Estimates, from a fitted model

Columns: ML-estimated volume modulus [GPa]; ML-estimated mean atomic volume [Å³ per atom]; ML-estimated thermal conductivity [W/mK]; ML-estimated hardness H [GPa]
CaCoO2 110, 12.45, 4.73, 5.6
Eu0.43Ge2La0.57 (#11) 62, 23.0, 8.4, 2.87
Y3Lu9CrHO20 160, 13.36, 3.07, 10.4
SbCrFeAl 100, 15.68, 8.2, 4.85
SiBTa (Cmcm) 240, 11.78, 28.9, 20.5
Zn(IO4)2 37, 14.07, 2.76, 3.10
TaGa3Se2O9 61, 13.99, 2.19, 6.2
EuRu4Ge12 130, 17.37, 2.77, 6.4